Surrogate-model predictions

crystal	theory	work of separation W$_{sep}$ [J m-2]
P-3m1 AgScSe$_{2}$(10-10)/Fdd2 PdF$_{4}$(110)	ML-r2SCAN+rVV10	1.8